Estimates, from a fitted model

Columns: ML-estimated bandgap [eV]; ML-estimated thermal conductivity [W/(m K)]; ML-estimated Debye temperature [K]
Eu2S3 | 1.69 1.9 264
Cs₂SnF₅.₁₁Br₀.₈₉ | 4.70 1.0 161
CsLaSe₂ | 3.20 1.5 188
Sn₂SbS₁.₃₂Se₀.₆₈I₃ | 1.56 0.46 146
Ag2GeTe2.4Se0.6 | 0.42 0.32 146
GeS0.44O0.56 | 1.91 2.3 280
K₁.₉Li₀.₁PtC₄Br₂N₄ | 3.63 1.3 174
Ba3Ta2Se2.25S6.75 | 1.66 0.67 215
RbInCuS₃ | 1.71 1.0 217
LaO₃ | 2.74 2.5 369
La₂CdSe₄ | 1.92 1.2 202
Na₂Cd₀.₉Hg₀.₁Ge₂Se₆ | 2.31 0.75 172
CsMo₄F₁₁ | 3.62 1.7 239
Li₂LaInS₄ | 2.88 1.7 307
CdInLaS₄ | 2.35 1.4 244
MgMnCu₄Sn₄S₁₂ | 1.25 1.2 274
Na₂CuBiSe₃ | 0.80 0.52 198
Pb₀.₈₇Sr₀.₁₃S | 1.09 0.8 205
KCs₂PS₁₀ | 2.59 0.66 171
SiIn₀.₅B₂.₅ [Imma] | 1.60 15 673
Al₀.₈₂Ga₀.₁₈As | 2.23 20 375
Ta₁₀.₉₆Nb₀.₀₄Cu₅O₃₀ | 2.61 3.5 386
Mg₀.₂₅Ni₀.₇₅S | 0.66 5.6 370
In0.37Ga0.63As | 0.92 9 289
RbVCoO₄ | 1.91 1.9 320
B₀.₁Ga₀.₉As | 1.40 9 352
CoBiSCl₂ | 1.39 1.0 194
BH4O4I3N2 | 2.60 1.3 178
Cd₆S₅Se [C2/m] | 2.17 2.0 237
Cu2GeMnS0.2Se3.8 | 1.58 1.5 238
NaOsS3 | 0.55 3.4 246
Sr₃GeAs₂Se₈ | 1.38 0.58 206